Machine-learning estimates, not calculations

Calculations on cubic RhSi(111) on an orthorhombic Y4C5(010) substrate with surrogate r²SCAN+rVV10 yield a work of separation of 3.5 J/m².
Calculations on cubic ErSb(100) on a cubic Li3NbO4(100) substrate with surrogate r²SCAN+rVV10 (remark: this method failed a lab check: work of separation) yield a work of separation of 0.7 J/m².
With surrogate r²SCAN+rVV10, we obtain for rhombohedral GaGeTe(0001) on a rhombohedral Al2O3(0001) substrate a work of separation of 0.38 J/m².
Calculations on monoclinic Ni3Sn4(100) on a cubic LaPt2(100) substrate with surrogate r²SCAN+rVV10 yield a work of separation of 2.65 J/m².
With surrogate r²SCAN+rVV10, we obtain for trigonal NiTe2(0001) on a hexagonal ZnO(10-10) substrate (remark: this method failed a lab check: work of separation) a work of separation of 0.62 J/m².
With surrogate r²SCAN+rVV10, we obtain for cubic DyH2(111) on an orthorhombic Ru4Si3(001) substrate a work of separation of 2.76 J/m².
With surrogate r²SCAN+rVV10, we obtain for tetragonal CaGeN2(110) on an orthorhombic Cd2GeAs4(001) substrate a work of separation of 0.92 J/m².
With surrogate r²SCAN+rVV10, we obtain for hexagonal ZrTe(11-20) on a TiSi2(010) [Fddd] substrate a work of separation of 1.94 J/m².
With surrogate r²SCAN+rVV10, we obtain for trigonal Ta2N(0001) on a cubic ScPt(110) substrate a work of separation of 3.72 J/m².
With surrogate r²SCAN+rVV10, we obtain for hexagonal PrBr3(11-20) on a tetragonal Cs2HgO2(001) substrate a work of separation of 0.16 J/m².
With surrogate r²SCAN+rVV10, we obtain for hexagonal Ru(0001) on a cubic Ni(100) substrate a work of separation of 5.26 J/m².
With surrogate r²SCAN+rVV10, we obtain for cubic Rh(100) on a tetragonal BaHI(001) substrate (remark: this method failed a lab check: work of separation) a work of separation of 0.97 J/m².
With surrogate r²SCAN+rVV10, we obtain for I4/mmm TiAl3(112) on P4/nmm WO3(001) (remark: this method failed a lab check: work of separation) a work of separation of 2.14 J/m².
Calculations on cubic YB6(111) on a hexagonal YCu5(0001) substrate with surrogate r²SCAN+rVV10 yield a work of separation of 2.73 J/m².
With surrogate r²SCAN+rVV10, we obtain for tetragonal CuAlS2(110) on a cubic ZnTe(110) substrate a work of separation of 0.26 J/m².
With surrogate r²SCAN+rVV10, we obtain for tetragonal CuInSe2(110) on a cubic Rb2O(111) substrate a work of separation of 0.44 J/m².
With surrogate r²SCAN+rVV10, we obtain for cubic NiSi2(111) on a rhombohedral RbSmS2(10-14) substrate (remark: this method failed a lab check: work of separation) a work of separation of 0.68 J/m².
Calculations on cubic Co2MnAl(110) on a cubic RbAu(100) substrate with surrogate r²SCAN+rVV10 (remark: this method failed a lab check: work of separation) yield a work of separation of 1.38 J/m².
With surrogate r²SCAN+rVV10, we obtain for the NiGe(111)–CoAl(110) interface (remark: this method has passed no lab check, and failed one on pairs that react) a work of separation of 3.02 J/m².
Calculations on P63/mmc LiNbO2(0001) on Fm-3m Rb2Se(111) with surrogate r²SCAN+rVV10 yield a work of separation of 0.88 J/m².
Calculations on cubic ScNi2(111) on a trigonal GeO2(10-11) substrate with surrogate r²SCAN+rVV10 (remark: this method failed a lab check: work of separation) yield a work of separation of 3.2 J/m².
With surrogate r²SCAN+rVV10, we obtain for tetragonal CoPt(100) on a tetragonal TaNi2(001) substrate a work of separation of 4.43 J/m².
With surrogate r²SCAN+rVV10, we obtain for the Si-terminated CoSi(111)–Tl(0001) interface (remark: this method has passed no lab check, and failed one on pairs that react) a work of separation of 1.75 J/m².
Calculations on hexagonal C(0001) on an orthorhombic GeSe(100) substrate with surrogate r²SCAN+rVV10 (remark: this method failed a lab check: work of separation) yield a work of separation of 0.32 J/m².